Estimated by a model fitted to DFT

cubic TaN(100)/fcc Th(100) was studied in ML-predicted r2SCAN+rVV10, where its work of separation equals 2.67 J/m².
cubic DyH<sub>2</sub>(110)/orthorhombic Na<sub>2</sub>PtO<sub>2</sub>(010) was studied in ML-predicted r2SCAN+rVV10 (remark: this method failed a lab check: work of separation), where its work of separation equals 1.12 J/m².
marcasite-type NiSb<sub>2</sub>(010)/tetragonal K<sub>2</sub>HgO<sub>2</sub>(110) was studied in ML-predicted r2SCAN+rVV10 (remark: this method failed a lab check: work of separation), where its work of separation equals 0.48 J/m².
Within ML-predicted r2SCAN+rVV10, Cmce CoGe2(201) on P21/c ZnAs2(100) (remark: this method failed a lab check: work of separation) is found to have a work of separation of 0.98 J/m².
potassium triselenide (110) covered by barium hexafluorostannate (01-12) was studied in ML-predicted r2SCAN+rVV10, where its work of separation equals 0.57 J/m².
Ag(001) on PtSi(210) (MnP structure) was studied in ML-predicted r2SCAN+rVV10 (remark: this method has passed no lab check, and failed one on pairs that react), where its work of separation equals 1.98 J/m².
trigonal NiTe<sub>2</sub>(0001)/cubic ScPt<sub>3</sub>(111) was studied in ML-predicted r2SCAN+rVV10, where its work of separation equals 1.96 J/m².
antifluorite Ir<sub>2</sub>P(110)/fcc Cu(100) was studied in ML-predicted r2SCAN+rVV10, where its work of separation equals 3.27 J/m².
Within ML-predicted r2SCAN+rVV10, I4/mmm Hf3Te2(001) on I-42d AgInSe2(101) (remark: this method failed a lab check: work of separation) is found to have a work of separation of 0.3 J/m².
I41md NbAs(001) on Cmcm La3TaO7(110) was studied in ML-predicted r2SCAN+rVV10 (remark: this method failed a lab check: work of separation), where its work of separation equals 1.97 J/m².
copper zinc germanium sulfide (110) covered by YPt2(110) was studied in ML-predicted r2SCAN+rVV10 (remark: this method failed a lab check: work of separation), where its work of separation equals 1.78 J/m².
D022 NbGa<sub>3</sub>(101)/tetragonal VNi<sub>3</sub>(001) was studied in ML-predicted r2SCAN+rVV10, where its work of separation equals 4.03 J/m².
Within ML-predicted r2SCAN+rVV10, P4/mmm TiAl(110) on P63/mmc CuAlO2(10-10) (remark: this method failed a lab check: work of separation) is found to have a work of separation of 1.69 J/m².
Within ML-predicted r2SCAN+rVV10, C49 ZrSi<sub>2</sub>(021)/cubic Ir(110) is found to have a work of separation of 5.02 J/m².
P4/mbm Ta3B2(110) on F-43m GaP(110) was studied in ML-predicted r2SCAN+rVV10 (remark: this method failed a lab check: work of separation), where its work of separation equals 2.88 J/m².
Within ML-predicted r2SCAN+rVV10, tetragonal VNi<sub>3</sub>(101)/tetragonal Co<sub>2</sub>B(101) is found to have a work of separation of 5.49 J/m².